rhombohedral Al(NO3)2F (#148) was studied in ML-r²SCAN with spin–orbit coupling, where its r2SCAN gap with the coupling equals 4.06 eV.
rhombohedral LiNaI2 (#166) was studied in ML-r²SCAN with spin–orbit coupling, where its r2SCAN gap with the coupling equals 4.50 eV.
Within ML-r²SCAN with spin–orbit coupling, monoclinic Cr2Se9 (#15) is found to have a r2SCAN gap with the coupling of 0.83 eV.
hexagonal ZnAl3O4(OH)3 (#194) was studied in ML-r²SCAN with spin–orbit coupling, where its r2SCAN gap with the coupling equals 4.84 eV.
Within ML-r²SCAN with spin–orbit coupling, monoclinic RbCdBr2F (#11) is found to have a r2SCAN gap with the coupling of 3.72 eV.
Within ML-r²SCAN with spin–orbit coupling, rhombohedral CaB2H6 (#160) is found to have a r2SCAN gap with the coupling of 4.35 eV.
monoclinic Hf2Ta6O19 (#12) was studied in ML-r²SCAN with spin–orbit coupling, where its r2SCAN gap with the coupling equals 3.11 eV.
PdF2 (Pa-3) was studied in ML-r²SCAN with spin–orbit coupling, where its r2SCAN gap with the coupling equals 1.18 eV.